Machine-learning estimates for known or invented materials (not simulated directly)

[ML-r²SCAN+rVV10] SnIn2O2 in P3m1, No. 156: predicted band gap = 0.00 eV
[ML-r²SCAN+rVV10 with HSE06 band edges] DySrCsSe3 in P21/c, No. 14, vacancy on the dysprosium sublattice (remark: further charges may be stable; 4f levels left out): (+1/0) charge transition level above the VBM = 0.67 eV
[ML-r²SCAN+rVV10] ML MoSSe (S side down) in contact with NbSe2: work of adhesion W_adh for rigid separation = 0.31 J/m²
[ML-r2SCAN] Zn4Ti3Rb2Cs6GeO16 in I-4, No. 82: formation enthalpy = -2.23 eV per atom